# Surrogate-model predictions (not calculations)

crystal & functional & remark & hole barrier from the first layer into the second [eV] \\
\hline
InAs$_{0.625}$P$_{0.375}$/Cd$_{0.625}$Mg$_{0.375}$S$_{0.25}$Se$_{0.1875}$Te$_{0.5625}$ interface on InP(001) & ML-HSE06 + SOC & this method failed a lab check & 0.3 \\
In$_{0.375}$Ga$_{0.625}$As/In$_{0.75}$Al$_{0.25}$As$_{0.4375}$P$_{0.5625}$ interface on InP(001) & ML-HSE06 + SOC & this method failed a lab check & 0.4 \\